Estimated by a model fitted to DFT

* zinc-blende Si0.5Ge0.5 (F-43m), complex formed by interstitial Cu and interstitial vanadium, ordered alloy: surrogate HSE06 binding energy (neutral defects, isolated defects minus complex) 1.07 eV
* C-type Y2O3, Al on Y's site next to C on O's site: estimated HSE06 binding energy (positive if they attract) (Al_Y(0) + C_O(+2) → Al_Y–C_O(+2)) 2.23 eV
* wurtzite GaN, Ti_Ga-Zn_Ga complex: ML-HSE06 binding energy of the neutral pair 3.14 eV
* monoclinic Ga2O3, nearest-neighbour configuration of the Ge_Ga substitutional defect and interstitial F: estimated HSE06 binding energy of the pair in charge state +1 -0.07 eV
* quartz-type GeO2, F_O-W_Ge pair: ML-HSE06 fixed-charge binding energy for F_O(-1) + W_Ge(0) → F_O–W_Ge(-1) 0.95 eV
* crystalline InGaZnO4, with Ga and Zn ordered in rows, vacant Zn site beside a P atom occupying a Zn site: ML-predicted HSE06 binding energy (positive if they attract) (P_Zn(+3) + v_Zn(-2) → P_Zn–v_Zn(+1)) 2.57 eV
* diamond-cubic Ge, O at a Ge site paired with substitutional Te on the Ge sublattice: ML-predicted HSE06 binding energy (positive if they attract) (Fermi level at the valence band's top) 0.37 eV
* polar orthorhombic HfO2, O on Hf's site next to interstitial Na: ML-HSE06 binding energy of the neutral pair 3.8 eV
* quartz (SiO2) (P3221), complex of a copper atom at an interstitial site and a Cu_i interstitial: ML-estimated HSE06 binding energy of the complex formed via Cu_i(-1) + Cu_i(-1) → Cu_i–Cu_i(-2) 0.05 eV
* bixbyite Sc2O3, substitutional beryllium on the scandium sublattice next to a Cl_O substitution: ML-estimated HSE06 energy gain upon Be_Sc(-1) + Cl_O(-1) → Be_Sc–Cl_O(-2) 1.29 eV
* Si-I, As substituting for Si in the first coordination shell of an interstitial Li atom: estimated HSE06 equilibrium binding energy at the valence band's top -0.47 eV
* α-Al2O3 (R-3c), Si in place of one Al atom paired with substitutional Sn on the Al sublattice: surrogate HSE06 Fermi-level-dependent binding energy at the conduction band's bottom 0.44 eV
* C (Fd-3m), N atom at an interstitial site beside a P atom occupying a C site: surrogate HSE06 neutral binding energy 3.33 eV
* wurtzite AlN, Ba_Al-C_N pair: surrogate HSE06 association energy for Ba_Al(-1) + C_N(-1) → Ba_Al–C_N(-2) -0.81 eV
* 4H-SiC, Mg-on-Si substitution with B substituting for C as its nearest neighbour: ML-predicted HSE06 binding energy associated with B_C(0) + Mg_Si(+1) → B_C–Mg_Si(+1) 1.51 eV
* bulk 2H-WSe2, Ag_W substitutional defect and a single Zn atom replacing W on neighbouring sites: ML-HSE06 fixed-charge binding energy for Ag_W(-1) + Zn_W(-2) → Ag_W–Zn_W(-3) 0.16 eV
* zircon, ZrSiO4, Al on the Si sublattice in the first coordination shell of the Fe_Si substitutional defect: estimated HSE06 defect-pair binding energy for Al_Si(+1) + Fe_Si(+1) → Al_Si–Fe_Si(+2) 0.24 eV
* CuAu-I ordered InGaAs2, C_As-Li_In complex, an ordered alloy: surrogate HSE06 binding energy for all-neutral constituents 0.12 eV
* cubic BN, nearest-neighbour pair of the V_B defect and Fe substituting for B: surrogate HSE06 Fermi-level-dependent binding energy at the valence band's top 1.11 eV
* bixbyite In2O3 (Ia-3), N on O's site next to interstitial vanadium (V, which isn't a vacancy): surrogate DFT-HSE06 pair binding energy (E_F at the CBM, positive = bound) 1.15 eV
* m-ZrO2, C on Zr's site next to a vacancy of Zr: estimated HSE06 binding energy (positive if they attract) (C_Zr(-2) + v_Zr(-4) → C_Zr–v_Zr(-6)) -0.19 eV
* wurtzite ZnO, calcium at a zinc site next to a zirconium atom occupying a zinc site: ML-HSE06 binding energy with the Fermi level at mid-gap 0.11 eV
* zinc-blende GaSb (F-43m), complex of an extra Be atom between lattice sites and a single Cr interstitial at nearest-neighbour separation: estimated HSE06 binding energy (positive if they attract) (Fermi level at the conduction band's bottom) 0.69 eV
* cuprite Cu2O, complex of Ge in place of one Cu atom and Na substituting for Cu: ML-predicted HSE06 stabilization energy of the pair in Ge_Cu(-1) + Na_Cu(0) → Ge_Cu–Na_Cu(-1) 0.1 eV